Estimated by a model fitted to DFT

formula & symmetry & case & theory & remark & result \\
\hline
m-HfO2 & - & nearest-neighbour configuration of the H_i defect and the Be_i defect & ML-predicted HSE06 & shallow levels aren't counted & ε(+3/+1) referenced to the valence band edge 3.16 eV \\
C & Fd-3m & Mn_C with a neighbouring V_C carrying total charge -2, diamond-cubic & ML-HSE06 & - & hopping barrier for long-range diffusion 7.03 eV \\
2H-MoS2 & - & nearest-neighbor pair of a Be atom at an interstitial site and substitutional Ge on the Mo sublattice & ML-predicted HSE06 & - & binding energy of the neutral pair 3.36 eV \\
wurtzite ZnO & - & B on Zn's site next to a vacancy of Zn & estimated HSE06 & - & binding energy in the neutral charge state 2.88 eV \\
zinc-blende GaSb & - & Cd_Ga-V_Sb pair & estimated HSE06 & - & association energy for Cd_Ga(-1) + v_Sb(+1) + 2 h⁺ → Cd_Ga–v_Sb(+2) 0.89 eV \\
sinoite (Si2N2O) & - & nearest-neighbour pair of a single I atom replacing O and F occupying one N site & ML-predicted HSE06 & - & binding energy for F_N(+2) + I_O(+1) → F_N–I_O(+3) -0.72 eV \\
LaAlO3 & R-3c & Ge migration by the interstitial mechanism, rhombohedral, charge 0 & ML-estimated HSE06 & - & energy barrier for diffusion (excluding formation) 0.97 eV \\
hexagonal La2O3 & - & Se substituting O and migrating via a O vacancy carrying total charge 0 & ML-estimated r2SCAN & - & energy barrier for diffusion (excluding formation) 2.93 eV \\
bulk hexagonal BN & - & complex of In on the B site and interstitial Be & ML-HSE06 & - & binding energy (positive if they attract) (In_B(-1) + Be_i(0) → In_B–Be_i(-1)) 2.33 eV \\
diamond cubic Si & - & nearest-neighbour pair of one Sn atom in place of a host Si atom and an extra Fe atom between lattice sites & ML-estimated HSE06 & shallow levels aren't counted & +1/0 ionization level above the VBM 0.79 eV \\
zircon-type HfSiO4 & - & complex of one Ti atom in place of a host Hf atom and Ta occupying one Si site at nearest-neighbour separation & ML-estimated HSE06 & shallow levels aren't counted & energy of the +1/0 transition above the valence band top 3.29 eV \\
rock-salt MgO & - & complex of As in place of one Mg atom and an extra, interstitial K atom & ML-estimated HSE06 & shallow levels aren't counted & energy of the +3/+2 transition below the conduction band bottom 4.47 eV \\